# Estimates from a network trained on simulations

| Formula | Space group | Case | Theory | Remark | Result |
|---|---|---|---|---|---|
| CuPd(110) on TaC(001) (rock salt structure) | - | - | ML-r2SCAN+rVV10 | this method failed a lab check | work of adhesion W_ad (at most 2γ_metal) 2.93 J/m^2 |
| monoclinic Bi2WO4(CO3)2 | Pm, monoclinic | - | ML-r2SCAN+rVV10 | - | maximum ω_LO(Γ) 1598 cm⁻¹ |
| RbZr2(AsO4)3 | R-3c | - | ML-DFT (r2SCAN) | - | effective mass of electrons along the crystallographic c axis 4.0 m_e |
| trigonal Hf3ZrP4 | P3m1, trigonal | - | ML-DFT (r2SCAN) | - | resistivity scaling figure of merit ρλ for the best axis 22.9 ×10⁻¹⁶ Ω m² |
| monoclinic Cd2Nb2O7 | C2/m, monoclinic | - | ML-DFT (r2SCAN) | - | maximum ω_LO(Γ) 956 cm⁻¹ |
| orthorhombic Dy4SiPd | Pmmn, orthorhombic | - | ML-DFT (r2SCAN) | - | optical absorption per unit volume of a small spherical particle in water between 400 and 700 nm 18.8 μm²/μm³ |
| triclinic Sr10In6Si13N30 | P1, triclinic | - | ML-hybrid DFT (HSE06) | - | estimated smallest direct gap 3.20 eV |
| tetragonal ZnSiP2 | I-42d, tetragonal | V(P)^0 defect, P-rich | ML-DFT (r2SCAN) | - | E_f (unrelaxed) 3.79 eV |